compound  space group  system  functional  remark  defect formation energy at mid-gap [eV]
Sn2SeS  P21/m  N on S's site, in the growth that favours it most  ML-r2SCAN+rVV10 with HSE06 band edges  further charges may be stable  2.02
alpha-BaCu$_2$Se$_2$  -  fluorine-for-selenium substitution ($\mathrm{F_{Se}}$), under the most favorable growth conditions for the defect  ML-r2SCAN with HSE06 band edges  further charges may be stable  2.38